the K0.5Ag0.5NbO3/PbTiO3 heterojunction grown on SrHfO3(001) was studied in an ML model of a dielectric-dependent hybrid+SOC (remark: this method failed a lab check), where its VBM of the first layer relative to the second layer equals -0.6 eV.
the PbSnO3/Ca0.5Pb0.5HfO3 heterojunction grown on La0.5Bi0.5InO3(001) was studied in an ML model of a dielectric-dependent hybrid+SOC (remark: this method failed a lab check), where its VBM of the first layer relative to the second layer equals -0.4 eV.
Within an ML model of a dielectric-dependent hybrid+SOC, NaNbO3/NaTa0.5Sb0.5O3 on SrTiO3(001) (remark: this method failed a lab check) is found to have a VBM of the first layer relative to the second layer of 0.5 eV.
Within an ML model of a dielectric-dependent hybrid+SOC, the SrHf0.75Ti0.25O3/La0.5Bi0.5Al0.25Sc0.75O3 heterojunction grown on KTaO3(001) (remark: this method failed a lab check) is found to have a VBM of the first layer relative to the second layer of -1.1 eV.
Within an ML model of a dielectric-dependent hybrid+SOC, the β-Al0.5In0.5GaO3/β-(Al0.625Ga0.375)2O3 heterojunction grown on β-AlIn0.5Ga0.5O3(001) (remark: this method failed a lab check) is found to have a VBM of the first layer relative to the second layer of 0.4 eV.
Ba0.5Sr0.5TiO3/NaNbO3 on Ba0.5Pb0.5TiO3(001) was studied in an ML model of a dielectric-dependent hybrid+SOC (remark: this method failed a lab check), where its VBM of the first layer relative to the second layer equals 0.2 eV.
the YScO3/CaSnO3 heterojunction grown on BiAl0.25Sc0.75O3(001) was studied in an ML model of a dielectric-dependent hybrid+SOC (remark: this method failed a lab check), where its VBM of the first layer relative to the second layer equals 0.9 eV.
the PbSnO3/Sr0.5Ca0.5Zr0.75Ti0.25O3 heterojunction grown on PbZr0.75Ti0.25O3(001) was studied in an ML model of a dielectric-dependent hybrid+SOC (remark: this method failed a lab check), where its VBM of the first layer relative to the second layer equals 0.8 eV.